Machine-learning estimates, not calculations

crystal & functional & remark & W$_{sep}$ [J m⁻²] \\
\hline
Sc(0001) coating on NbB(111) (CrB structure) & estimated r2SCAN+rVV10 & this method has passed no lab check, and failed one on pairs that react & 4 \\
ScNi$_{2}$(111) (Fd$\bar{3}$m)/Ge(100) (Fd$\bar{3}$m) junction & estimated r2SCAN+rVV10 & this method failed a lab check: work of separation & 2.7 \\
ZnAl$_{2}$Se$_{4}$(100) (I$\bar{4}$)/CaTiO$_{3}$(010) (Pnma) junction & estimated r2SCAN+rVV10 & - & 0.4 \\
Pm-3m TiRe(110) on C2/m CuAl(11-2) & estimated r2SCAN+rVV10 & - & 4.2 \\
I41/amd YSi2(101) on P63/mmc Tc(0001) & estimated r2SCAN+rVV10 & - & 3.8 \\
I4/m Ti5Te4(100) on Pbcn V2C(110) & estimated r2SCAN+rVV10 & - & 1.7 \\
P63/mmc Tm(0001) on P63mc Ru7B3(0001) & estimated r2SCAN+rVV10 & - & 4.8 \\
CrB(010) (Cmcm)/FeRh(100) (Pm$\bar{3}$m) junction & estimated r2SCAN+rVV10 & - & 6.8 \\
Ia-3 Dy2O3(110) on F-43m CuCl(110) & estimated r2SCAN+rVV10 & - & 1.1 \\
AuSn(10$\bar{1}$1) (P6$_{3}$/mmc)/SrSn(010) (Cmcm) junction & estimated r2SCAN+rVV10 & - & 1.5 \\
MoP(10$\bar{1}$1) (P$\bar{6}$m2)/Nb$_{3}$S$_{4}$(11$\bar{2}$0) (P6$_{3}$/m) junction & estimated r2SCAN+rVV10 & - & 2.2 \\
YNi$_{2}$(110) (Fd$\bar{3}$m)/Pt(110) (Fm$\bar{3}$m) junction & estimated r2SCAN+rVV10 & - & 5.1 \\
TaSb$_{2}$(10$\bar{1}$) (C2/m)/Ti$_{5}$Al$_{2}$C$_{3}$(0001) (R$\bar{3}$m) junction & estimated r2SCAN+rVV10 & - & 2.8 \\
GeTe(110) (Fm$\bar{3}$m)/CdSnAs$_{2}$(110) (I$\bar{4}$2d) junction & estimated r2SCAN+rVV10 & - & 0.8 \\
I41/amd Sn(101) on P-31m Ta2N(11-2-1) & estimated r2SCAN+rVV10 & - & 2.4 \\
CaAg(111) (Cmcm)/Ga$_{2}$O$_{3}$(100) (C2/m) junction & estimated r2SCAN+rVV10 & this method failed a lab check: work of separation & 1.1 \\
Pm-3m NbIr3(111) on P6/mmm ScB2(10-11) & estimated r2SCAN+rVV10 & - & 4 \\
P63/mmc CuAlO2(10-10) on C2/m HgCdO2(11-1) & estimated r2SCAN+rVV10 & - & 0.8 \\
W$_{5}$Si$_{3}$(100) (I4/mcm)/TaB(010) (Cmcm) junction & estimated r2SCAN+rVV10 & - & 3.5 \\
MoC(10$\bar{1}$1) (P$\bar{6}$m2)/Pt(111) (Fm$\bar{3}$m) junction & estimated r2SCAN+rVV10 & - & 4.3 \\
P63/mmc LiO(0001) on Immm Na2PtO2(011) & estimated r2SCAN+rVV10 & - & 1.8 \\
MnGa(001) (P4/mmm)/HgCdTe$_{2}$(100) (P$\bar{4}$m2) [zincblende (110)] junction & estimated r2SCAN+rVV10 & this method failed a lab check: work of separation & 1.7 \\
NbSi$_{2}$(10$\bar{1}$0) (P6$_{2}$22)/Pt(110) (Fm$\bar{3}$m) junction & estimated r2SCAN+rVV10 & - & 5.6 \\
Mo$_{2}$C(010) (Pbcn)/BiGaO$_{3}$(100) (Pcca) junction & estimated r2SCAN+rVV10 & this method failed a lab check: work of separation & 2.6 \\